Output of a DFT surrogate for materials that may not exist (not calculations).

PdSnSe (P213), (100) surface by ML-GGA-PBEsol → vacuum work function 4.77 eV
Na4InRh3O8 (11-20) surface (R-3m, no. 166) by ML-r²SCAN+U → specific surface energy 1.44 J m-2
MnFeGa2 (I4/mmm, no. 139) by ML-r²SCAN → bulk modulus B 118 GPa
amorphous Al88Hf8Sr4 oxynitride with 18% N by ML-r²SCAN (remark: a learned potential made the glass) → static dielectric constant ε0 10.0
NaTi6O12 (C2/m, no. 12) by ML-HSE06 → estimated bandgap energy 0.13 eV
Sr6Ca16Si3Te28 (P31c, no. 159), calculated at 300 K by ML-r²SCAN+rVV10 → isotopically pure lattice thermal conductivity 0.91 W/mK
Ca20Al2Zn3In3Pb2 (P1, no. 1) by ML-r²SCAN → plasma frequency ωp 1.41 eV
Mn2TiO4 (manganese orthotitanate) (P42/mbc, no. 135) by ML-r²SCAN+rVV10 → static εr 28.8
MgMnTi2O6 (R-3, no. 148) by ML-r²SCAN+U (remark: without LO-TO splitting) → maximum zone-center phonon frequency (no LO-TO splitting) 690 cm-1
bilayer HfGeS4 by ML-r²SCAN+rVV10 (remark: this method failed a lab check) → work of adhesion (Wad) 0.278 J m-2
Mg2Ti14CuSe7 (Pnnm) by ML-r²SCAN+rVV10 → plasma frequency ωp 1.85 eV
NiFe2O4 (nickel ferrite) (Cm, no. 8), migration of the nickel vacancy, ion charge: 2, path: the easiest by ML-r²SCAN+U on a learned potential's paths → diffusion energy barrier 1.18 eV
β-Ga2O3/β-Al0.5In0.5GaO3 on β-AlIn0.5Ga0.5O3(001) by an ML model of a dielectric-dependent hybrid+SOC (remark: this method failed a lab check) → electron barrier from β-Ga2O3 into β-Al0.5In0.5GaO3 0.03 eV
K0.5Na0.5TaO3/BiScO3 on SrSnO3(001) by an ML model of a dielectric-dependent hybrid+SOC (remark: this method failed a lab check) → electron barrier from K0.5Na0.5TaO3 into BiScO3 0.46 eV
Ca8Co7SnO16 (010) surface (Cm, no. 8) by ML-r²SCAN → specific surface energy 1.05 J m-2
Mn6(PO4)4·H2O (Cc) by ML-r²SCAN+U → modulus of rigidity 38.4 GPa
K2TlBiF6 (C2) by ML-r²SCAN → electron band mass 1.12 m₀
Sr2CoScO5 (P21, no. 4) by ML-r²SCAN+U → electron band mass 30 m₀
ordered Ba0.5Ca0.5SnO3 (Pmc21, no. 26), calculated at 300 K by ML-r²SCAN → isotopically pure lattice thermal conductivity 4.1 W/mK
InAs3O9 (R3m, no. 160) by ML-DD-r²SCANH → estimated bandgap energy 6.37 eV
VOs3B8 (P63/mmc) by ML-r²SCAN → estimated bandgap energy 0.00 eV
Li3ScMo2 (Pmma, no. 51) by ML-r²SCAN → bulk modulus B 50.9 GPa
KNa2Cu2AgAs2 (C2/m, no. 12) by ML-r²SCAN → high-frequency dielectric constant ε∞ (r2SCAN) 9.4
Rb2ZnSnSe4 (Fddd, no. 70) by ML-r²SCAN → κL (avg., isotopically pure, 300 K, r2SCAN-BTE) 0.52 W/mK